Surrogate-model predictions

Q: What does ML-predicted HSE06 give for the I_Te-N_i complex in zinc-blende CdTe?
A: The fixed-charge binding energy (q = +1) is 0.23 eV.